Surrogate-model predictions

Compound, Theory, Remark, Work per unit area to separate the interface into two free surfaces [J/m2]
Pmmn Cu3Al(021) deposited on Ima2 Ca2Ga2O5(110), estimated r2SCAN+rVV10, this method failed a lab check: work of separation, 1.38
Fm-3m Al(111) deposited on P6_3/mmc Al5C3N(0001), estimated r2SCAN+rVV10, this method failed a lab check: work of separation, 0.93
P6/mmm LaGa2(10-11) deposited on Cmcm BaPdS2(110), estimated r2SCAN+rVV10, this method failed a lab check: work of separation, 1.01
Cmc2_1 Cs2S3(010) deposited on Pnma SrCaSi(001), estimated r2SCAN+rVV10, -, 0.79
Pm-3m PrHg(100) on I-42d CuInS2(101), estimated r2SCAN+rVV10, this method failed a lab check: work of separation, 2.61
Fm-3m LaMg3(110) deposited on Fm-3m RbI(110), estimated r2SCAN+rVV10, this method failed a lab check: work of separation, 0.44
P4_2/mnm Ti2N(111) deposited on R-3m Pt3Te4(0001), estimated r2SCAN+rVV10, -, 2.23
Fddd TiSi2(010) deposited on P6_3/mmc Mg(10-11), estimated r2SCAN+rVV10, -, 1.78
Pnma PbBr2(001) on R-3c GaF3(01-12), estimated r2SCAN+rVV10, -, 0.29
P-6m2 LiPd(0001) deposited on Pm-3m ScF3(100), estimated r2SCAN+rVV10, this method failed a lab check: work of separation, 1.13
I4/mcm Ta2Ni(211) deposited on P6_3/mmc Ti2AlN(0001), estimated r2SCAN+rVV10, -, 5
C2/c Cu6Sn5(110) deposited on P-6m2 MoP(0001), estimated r2SCAN+rVV10, -, 3.48
P6_422 TaSi2(10-10) deposited on P2_13 ZrOS(110), estimated r2SCAN+rVV10, this method failed a lab check: work of separation, 1.66
P-3m1 MgAl2C2(0001) deposited on Pnma LaScO3(100), estimated r2SCAN+rVV10, -, 1.39
Pbcn MgTe2O5(010) deposited on Pmn2_1 Cu2ZnSiS4(010), estimated r2SCAN+rVV10, -, 0.64
P6_3/mmc Nb2GaC(0001) deposited on I4/mmm ZrAl3(101), estimated r2SCAN+rVV10, -, 3.85
R3m NiS(10-11) deposited on Fm-3m Pd(100), estimated r2SCAN+rVV10, -, 2.62
P4/mmm TaRu(111) on Cmcm ZrSi2(010), estimated r2SCAN+rVV10, -, 4.94
Pm-3m CoAl(100) deposited on I4/mmm Rb2HgO2(001), estimated r2SCAN+rVV10, this method failed a lab check: work of separation, 0.29
P6_3/mmc Ti2AlC(0001) deposited on P2_1/c Sr2B2O5(001), estimated r2SCAN+rVV10, this method failed a lab check: work of separation, 1.41
P63/mmc La(0001) on I41/amd NbBO4(110), estimated r2SCAN+rVV10, this method failed a lab check: work of separation, 2.08
R-3m PtCoO2(01-12) on Pnma Pt2Ge3(201), estimated r2SCAN+rVV10, -, 1.99
Pm-3m NiAl(110) deposited on P4/mbm Nb3Si2(110), estimated r2SCAN+rVV10, -, 3.61
F-43m InP(100) deposited on I-4 ZnAl2Te4(100), estimated r2SCAN+rVV10, -, 1.26